Calculated results with some random noise added

{"compound": "m-hafnia", "system": "pair made of aluminum replacing hafnium and tin replacing hafnium", "method": "approximate HSE", "complex binding energy (isolated defects minus complex) for Al_Hf^× + Sn_Hf^× -> (Al_Hf–Sn_Hf)^× [eV]": 0.17}
{"compound": "hexagonal boron nitride", "system": "pair made of carbon replacing boron and antisite nitrogen on the boron sublattice", "method": "approximate HSE", "complex binding energy (isolated defects minus complex) for C_B^• + N_B^• -> (C_B–N_B)^•• [eV]": -1.35}
{"compound": "4H-silicon carbide", "space_group": "No. 186", "system": "pair made of boron replacing silicon and antisite carbon on the silicon sublattice", "method": "approximate HSE", "(+1/0) donor level above the valence band [eV]": 0.3}
{"compound": "monoclinic zirconium dioxide", "system": "pair made of an oxygen vacancy and a zirconium vacancy", "method": "approximate HSE", "remark": "the host may rearrange around v_O–v_Zr(0); the host may rearrange around v_Zr(-2); v_Zr can rearrange into a lower defect", "complex binding energy (isolated defects minus complex) for V_O^•• + V_Zr′′ -> (V_O–V_Zr)^× [eV]": 2.79}
{"compound": "corundum (aluminum oxide)", "system": "pair made of chlorine replacing oxygen and nitrogen replacing oxygen", "method": "approximate HSE", "complex binding energy (isolated defects minus complex) for Cl_O^• + N_O^× -> (Cl_O–N_O)^• [eV]": -0.29}
{"compound": "wurtzite gallium(III) nitride", "system": "pair made of manganese replacing gallium and fluorine in an interstitial position", "method": "approximate HSE", "remark": "Mn_Ga–F_i can rearrange into a lower defect; F_i can rearrange into a lower defect", "complex binding energy (isolated defects minus complex) for Mn_Ga^• + F_i′ -> (Mn_Ga–F_i)^× [eV]": 1.13}
{"compound": "silicon-I", "system": "pair made of a substitutional bismuth dopant and a substitutional zinc dopant", "method": "approximate HSE", "complex binding energy (isolated defects minus complex) for EF = Ev + Eg/2 [eV]": 1.58}
{"compound": "HfZrO4", "space_group": "Pc", "system": "Al on Hf's site next to a vacancy of O, an ordered alloy", "method": "approximate HSE", "complex binding energy (isolated defects minus complex) for Al_Hf′ + V_O^× -> (Al_Hf–V_O)′ [eV]": 0.58}